A fitted model's guesses.

At the ML-r2SCAN level, Fe$_2$Cu$_5$Ni$_8$Ir$_6$ (No. 129) shows an estimated band gap of 0.00 eV.
According to ML-r2SCAN, Pd$_3$Si$_2$Al$_4$ (No. 12) has an estimated band gap of 0.00 eV.